Sn₄O₅(001) (No. 87) by an ML model of the study of adsorption in HSE06+D4 (starting from r2SCAN's structures) -> ΔE_O* (HSE06+D4) 1.70 eV